In0.5625Al0.125Ga0.3125As–Ga0.875Al0.125P heterointerface on a (001) Al0.125Ga0.875P substrate | ML-HSE06+SOC (remark: this method failed a lab check) | conduction-band edge of the second layer above that of the first layer 0.51 eV
monoclinic C4H7N3O4S (P2_1/c, monoclinic), (141) face | ML-r²SCAN+rVV10 | E_vac − E_VBM 6.51 eV
Pt alloyed with Nb (T = 550 K) | ML-r²SCAN | ΔG_seg at grain boundaries -0.07 eV
YAl3Te6 (C2/m), temperature: 300 | ML-r²SCAN | lattice contribution to the thermal conductivity at 300 K (directional average, single isotope per element, r2SCAN + BTE) 1.74 W m⁻¹ K⁻¹